| Crystal | Symmetry | Functional | Remark | Result |
|---|---|---|---|---|
| crystalline Cr3Hf electrode on a-ZrO2 | - | ML-r2SCAN | a learned potential made the glass | unrelaxed work of adhesion 4.21 J/m2 |
| BaSnO3/Ba0.5Pb0.5Hf0.75Ti0.25O3 on BaSnO3(001) | - | an ML model of a dielectric-dependent hybrid + SOC | this method failed a lab check | band offset VBM(BaSnO3) − VBM(Ba0.5Pb0.5Hf0.75Ti0.25O3) -0.96 eV |
| Ga6LaLi3Se6O6 | R3m, #160 | ML-r2SCAN | - | static ε_r 10.8 |
| TaTlO4 | P2/c, #13 | ML-HSE06 | - | ε_inf 4.87 |